Estimated by a model fitted to DFT

CuAu-I ordered InGaAs₂, complex formed by Ga-site Sn and Ga-site C, modeled as an ordered alloy by estimated HSE06 hybrid DFT -> binding energy (positive if they attract) (between neutral defects) -0.15 eV